Approximate values from a learned model for real and hypothetical materials (not simulated directly)

Compound, Space group, Functional, "m*_DOS,h [m_0]"
NdPO4, P21/c, ML-r2SCAN, 6
sodium calcium sulfide (NaCa₅S₈), Cm, ML-r2SCAN, 3.7
MgMn₂Ti₃(PO₄)₆, R3, ML-r2SCAN+U, 11
Si₄Ge₄S₉O₃, Pmc2₁, ML-r2SCAN+rVV10, 2.3
manganese zinc cobalt fluoride (MnZn₂Co₂F₁₃), P1̄, ML-r2SCAN+U, 8
MgInGaC2, P-1, ML-r2SCAN, 1.7
BaCeAuTe₂Se, Cmcm, ML-r2SCAN+rVV10, 13
BaHgNF, R3m, ML-r2SCAN, 7